At the ML-r2SCAN+rVV10 shifted to the HSE06 gap level, CuNaRb₄O₃ (space group P6₃mc, #186) shows a refractive index at 589 nm of 1.8.